Surrogate-model predictions for real and hypothetical materials (not calculations):

ML-hybrid DFT (HSE06) gives substitutional Cl on the Se site in monoclinic Se5Te (C2) (remark: further charges may be stable) a (−/0) thermodynamic transition level above the valence band edge of 1.02 eV.
ML-DFT (r2SCAN) gives monoclinic Ca2N2Ni (C2) a shear modulus μ of 43.3 GPa.
ML-DFT (r2SCAN) gives triclinic Ba4Ge2N5NaO (P-1) (at 300 K) a κ_L (isotopically pure) of 1.30 W/mK.
ML-r2SCAN with HSE06 band edges gives a Pd interstitial in defect-spinel aluminium sulfide (in the growth that favours it most) (remark: further charges may be stable) an energy of defect formation with the Fermi level at the gap centre of 1.16 eV.
ML-DFT (r2SCAN) predicts that tetragonal potassium peroxochromate (I-42m) has an electron effective mass m* of 10.0 m0.
ML-hybrid DFT (HSE06) gives rhombohedral Ag2BaNa2Sb2 (R-3m) an estimated energy band gap of 0.34 eV.
ML-hybrid DFT (HSE06) predicts that glassy SiYTaON (13.6 at.% Si, 11.5 at.% Y, 10.8 at.% Ta, 49.3 at.% O and 14.7 at.% N) (remark: a learned potential made the glass) has an estimated E_gap (incl. tail states) of 3.95 eV.
ML-DFT (r2SCAN) gives hexagonal RhSr3Zn3Zr2 (P-62m) a shear modulus μ of 19.5 GPa.
ML-hybrid DFT (HSE06) gives the triclinic ordered Cs1.5Na1.5SnI5 (110) surface (P1) (from the bulk band edges) a valence band maximum below the vacuum level of 5.27 eV.
ML-hybrid DFT (HSE06) predicts that Nb6O7F5 (P1) has an estimated energy band gap of 0.72 eV.
ML-hybrid DFT (HSE06) gives amorphous Al62Ta29Si9 oxide (remark: a learned potential made the glass) an estimated E_gap (incl. tail states) of 5.03 eV.
ML-r2SCAN+U gives Sc3Nb2GeO10 (Pmmn) a bulk modulus B_0 of 163 GPa.
ML-r2SCAN+rVV10 predicts that a neutral Sc-site vacancy in monoclinic SbSc4Te4 (C2/m) (Sc-rich) has a formation energy of 2.45 eV.
ML-DFT (r2SCAN) predicts that orthorhombic B24Sr3Y (Pmmm) has a bulk modulus B_0 of 161 GPa.
ML-RPBE gives the monoclinic Cd2Sc2Te5 (100) surface (P21) a RPBE-calculated carbon adsorption energy ΔE_C* of 4.45 eV.
ML-r2SCAN+rVV10 predicts that monoclinic Mo3Nb2O14 (Cm) has an estimated energy band gap of 2.12 eV.